## MnHf3 [Immm, orthorhombic], Hf and Mn on each other's sites, charge: 0
ML-r2SCAN results
total energy change on exchanging the positions of two nearby atoms: 1.7 eV

## InxGa1−xN (x = 0.3125)/AlxGa1−xN (x = 0.5625) interface, pseudomorphic on ZnO(0001)
ML-HSE06 with spin–orbit coupling results
remark: this method failed a lab check
valence band offset (In0.3125Ga0.6875N relative to Al0.5625Ga0.4375N): 0.6 eV

## Fm-3m CaO(100) on P-3m1 CaZn2P2(0001)
ML-r²SCAN+rVV10 results
remark: this method failed a lab check
interfacial work of separation: 0.8 J/m^2

## Fd-3m Bi2Ir2O7(111) on Fm-3m HfO2(110)
ML-r²SCAN+rVV10 with HSE06 band edges results
remark: this method failed a lab check
Schottky barrier to the conduction band: 2.8 eV